Machine-learning estimates, not calculations

Crystal, Space group, Case, Method, Migration barrier [eV]
wurtzite BeO, No. 186, "interstitial vanadium diffusion, q = 0", ML-estimated DFT-HSE06, 1.44
diamond-cubic Ge, No. 227, "vacancy-assisted diffusion of substitutional gold on germanium sites, q = -1", surrogate DFT-r2SCAN, 1.09
zinc-blende BAs, No. 216, "vacancy-assisted diffusion of substitutional niobium on boron sites, q = 0", ML-estimated DFT-r2SCAN, 3.93
SiC, P63mc, "I migration by the interstitial mechanism, 4H, charge +1", ML-estimated DFT-r2SCAN, 1.63
rock-salt MgO, No. 225, "vacancy-assisted diffusion of substitutional boron on magnesium sites, q = -1", surrogate DFT-r2SCAN, 2.25
zinc-blende ZnS, No. 216, "vacancy-assisted diffusion of substitutional niobium on zinc sites, q = +1", estimated DFT-r2SCAN, 1.78
zinc-blende AlAs, No. 216, "interstitial gallium (Ga_i) diffusion, q = +3", ML-predicted DFT-r2SCAN, 1.24
MoS2, P63/mmc, "P migration by the interstitial mechanism, bulk 2H, charge +1", ML-DFT-HSE06, 0.94
rutile TiO2, No. 136, "interstitial vanadium diffusion, q = +2", estimated DFT-HSE06, 1.59
rutile SnO2, No. 136, "interstitial iodine (I_i) diffusion, q = +1", ML-estimated DFT-r2SCAN, 0.65
bixbyite Sc2O3, No. 206, "interstitial tin (Sn_i) diffusion, q = +2", ML-estimated DFT-r2SCAN, 1.58
zinc-blende ZnSe, No. 216, "interstitial germanium (Ge_i) diffusion, q = 0", estimated DFT-r2SCAN, 0.64
HfO2, Pca21, "Fe migration by the vacancy mechanism, polar orthorhombic, on Hf's site, paired with a vacancy of Hf, charge -3", ML-predicted DFT-r2SCAN, 2.78
zinc-blende GaAs, No. 216, "interstitial hafnium (Hf_i) diffusion, q = +4", ML-predicted DFT-r2SCAN, 2.18
Si3N4, P63/m, "Pd migration by the interstitial mechanism, β-phase, charge +2", ML-predicted DFT-r2SCAN, 0.39
monoclinic ZrO2, No. 14, "interstitial titanium (Ti_i) diffusion, q = +3", surrogate DFT-r2SCAN, 2.47
hexagonal La2O3, No. 164, "interstitial zirconium (Zr_i) diffusion, q = +4", surrogate DFT-HSE06, 1.76
orthorhombic Si2N2O, No. 36, "interstitial chromium (Cr_i) diffusion, q = +3", ML-estimated DFT-r2SCAN, 0.81
InP, F-43m, "Ge migration by the interstitial mechanism, zinc-blende, charge +4", estimated DFT-r2SCAN, 1.92
bixbyite In2O3, No. 206, "interstitial boron (B_i) diffusion, q = +1", estimated DFT-r2SCAN, 1.5
Al2O3, C2/m, "Sr migration by the vacancy mechanism, θ-phase, on Al's site, paired with a vacancy of Al, charge -4", ML-predicted DFT-r2SCAN, 2.97
fcc Al, No. 225, interstitial oxygen (O_i) diffusion, ML-estimated DFT-r2SCAN, 0.85
tetragonal SnO, No. 129, "interstitial bromine (Br_i) diffusion, q = -1", ML-estimated DFT-HSE06, 0.25
zircon-type ZrSiO4, No. 141, "interstitial nitrogen (N_i) diffusion, q = +1", ML-predicted DFT-r2SCAN, 1.85